Calculated results with some random noise added

approximate r2SCAN predicts that vacancy-mediated Se_Si (V_Si partner) in the +1 charge state in SiC [F-43m] (3C, unpaired electrons: 1) has a migration energy (in all three dimensions) of 6.23 eV.

approximate HSE06 gives a nearest-neighbor pair of an yttrium atom occupying a hafnium site and titanium substituting for hafnium in ferroelectric orthorhombic HfO2 a binding energy with the Fermi level at mid-gap of 0.46 eV.